# Surrogate-model predictions for possibly hypothetical materials

## YIn5(BO3)6 in No. 147
ML-r²SCAN results
m_e*: 0.5 m0

## Ba2Y20Pd3Pt5 in No. 141
ML-r²SCAN results
Drude plasma frequency: 1.5 eV